{"compound": "Cd4BeS5", "space_group": "I-4", "method": "ML-r²SCAN", "vibrational free energy (600 K) [meV/atom]": -141}
{"compound": "Er(OH)2Br", "space_group": "P-43m", "method": "ML-r2SCAN+rVV10", "vibrational free energy (600 K) [meV/atom]": 20}
{"compound": "FrKMn2InAgTe5", "space_group": "I-42m", "method": "ML-r2SCAN+rVV10", "vibrational free energy (600 K) [meV/atom]": -251}
{"compound": "Gd2Hf3TiBi2O14", "space_group": "C2/c", "method": "ML-r2SCAN+U", "vibrational free energy (600 K) [meV/atom]": -74}
{"compound": "ZrAlAg6F13", "space_group": "R-3", "method": "ML-r²SCAN", "vibrational free energy (600 K) [meV/atom]": -146}
{"compound": "DyBi3O6", "space_group": "R-3", "method": "ML-r²SCAN", "vibrational free energy (600 K) [meV/atom]": -120}
{"compound": "Mg2ZnF6", "space_group": "P42/mnm", "method": "ML-r²SCAN", "vibrational free energy (600 K) [meV/atom]": -62}
{"compound": "PWO (PbWO4)", "space_group": "Pbcm", "method": "ML-r²SCAN", "vibrational free energy (600 K) [meV/atom]": -85}
{"compound": "NiYTiS4", "space_group": "Imma", "method": "ML-r²SCAN", "vibrational free energy (600 K) [meV/atom]": -123}
{"compound": "Pr2Si2S7", "space_group": "P21/c", "method": "ML-r²SCAN", "vibrational free energy (600 K) [meV/atom]": -114}
{"compound": "CaZn2F6", "space_group": "C2/m", "method": "ML-r²SCAN", "vibrational free energy (600 K) [meV/atom]": -101}
{"compound": "CuSSeCl", "space_group": "P21/c", "method": "ML-r2SCAN+rVV10", "vibrational free energy (600 K) [meV/atom]": -163}
{"compound": "Zn4B6O12S", "space_group": "I-43m", "method": "ML-r²SCAN", "vibrational free energy (600 K) [meV/atom]": 33}
{"compound": "Ca10Cu2Si9Ge6Pt3", "space_group": "Fdd2", "method": "ML-r²SCAN", "vibrational free energy (600 K) [meV/atom]": -142}
{"compound": "CaMg5Ge3", "space_group": "Cmcm", "method": "ML-r²SCAN", "vibrational free energy (600 K) [meV/atom]": -145}
{"compound": "TlSbO2", "space_group": "C2/c", "method": "ML-r2SCAN+rVV10", "vibrational free energy (600 K) [meV/atom]": -140}
{"compound": "indium sulfoiodide (InSI)", "space_group": "P21/c", "method": "ML-r2SCAN+rVV10", "vibrational free energy (600 K) [meV/atom]": -211}
{"compound": "NiPtS2", "space_group": "Pmna", "method": "ML-r²SCAN", "vibrational free energy (600 K) [meV/atom]": -101}
{"compound": "TlBS3", "space_group": "Pbcn", "method": "ML-r²SCAN", "vibrational free energy (600 K) [meV/atom]": -135}
{"compound": "Ag2ScAlSe4", "space_group": "Pmn21", "method": "ML-r2SCAN+rVV10", "vibrational free energy (600 K) [meV/atom]": -201}
{"compound": "tetragonal hafnium(IV) fluoride", "method": "ML-r²SCAN", "vibrational free energy (600 K) [meV/atom]": -69}
{"compound": "Rb3(NH3)4F3", "space_group": "I-43d", "method": "ML-r²SCAN", "vibrational free energy (600 K) [meV/atom]": 90}
{"compound": "SrNaTeF", "space_group": "P4/nmm", "method": "ML-r²SCAN", "vibrational free energy (600 K) [meV/atom]": -180}
{"compound": "Cu2Ir", "space_group": "Pnma", "method": "ML-r²SCAN", "vibrational free energy (600 K) [meV/atom]": -158}